ML-r²SCAN gives monoclinic Au1 Ca2 Cu1 Pt1 (P21/m, No. 11) an energy of formation including the spin-orbit interaction of -0.66 eV/atom.